{"compound": "Hg2In8SnSe3S13(10-11) slab", "space_group": "#160", "system": "from the bulk band edges", "method": "ML-r2SCAN+rVV10", "ionization potential (IP) [eV]": 6.25}